Estimated by a model fitted to DFT

| Compound | Theory | Remark | Result |
|---|---|---|---|
| TiB$_2$ (10$\bar{1}$2) [P6/mmm]/Ta$_2$Se (001) [P4/nmm] stack | ML-r²SCAN+rVV10 | - | separation work 1.31 J m-2 |
| Nb (110) [Im$\bar{3}$m]/HoTl (111) [Pm$\bar{3}$m] stack | ML-r²SCAN+rVV10 | - | separation work 2.72 J m-2 |
| AlSb (110) [F$\bar{4}$3m]/Na$_3$OCl (100) [Pm$\bar{3}$m] stack | ML-r²SCAN+rVV10 | - | separation work 1.27 J m-2 |
| PtGe (101) [Pnma]/Ag$_2$BaSnS$_4$ (100) [I222] stack | ML-r²SCAN+rVV10 | this method failed a lab check: work of separation | separation work 1.03 J m-2 |
| Fm-3m Rh(111) on Fm-3m Cs2ZrCl6(111) | ML-r²SCAN+rVV10 | this method failed a lab check: work of separation | separation work 0.5 J m-2 |
| R-3m PtCoO2(0001) on R-3c AlF3(0001) | ML-r²SCAN+rVV10 | this method failed a lab check: work of separation | separation work 1.23 J m-2 |
| Pd$_4$Se (001) [P$\bar{4}$2$_1$c]/CdO (100) [Fm$\bar{3}$m] stack | ML-r²SCAN+rVV10 | this method failed a lab check: work of separation | separation work 1.62 J m-2 |
| Ag (001) deposited on ε-TaN-type TaN (11$\bar{2}$0) | ML-r²SCAN+rVV10 | this method has passed no lab check, and failed one on pairs that react | ideal work of separation (W$_{sep}$) 1.3 J m-2 |